the RuP2(101)/trigonal SiO2(01-11) interface was studied in ML-r2SCAN+rVV10 with HSE06 band edges, where its valence offset (film less substrate) equals 3.61 eV. Within ML-r2SCAN+rVV10 with HSE06 band edges, the AlSb(110)/OsAl2(101) interface is found to have a valence offset (film less substrate) of -0.50 eV. Within ML-r2SCAN+rVV10 with HSE06 band edges, F-43m LiAlGe(100) on R-3m KSmS2(0001) (remark: 4f levels left out) is found to have a valence offset (film less substrate) of 1.33 eV. Within ML-r2SCAN+rVV10 with HSE06 band edges, the SnO2(100)/Cu3NbSe4(110) interface is found to have a valence offset (film less substrate) of -2.66 eV.